# Output of a DFT surrogate for known or invented materials

| formula | method | remark | result |
|---|---|---|---|
| a-Sc0.7Hf0.3O1.65 deposited on single-layer MoS2 | ML-r2SCAN with hybrid band edges | a learned potential made the glass; this method failed a lab check | conduction band step from MoS2 to Sc0.7Hf0.3O1.65 2.7 eV |
| a-Lu2O3 deposited on InGaP2 | ML-r2SCAN with hybrid band edges, after melting in r2SCAN | this method failed a lab check | conduction band step from InGaP2 to Lu2O3 1.7 eV |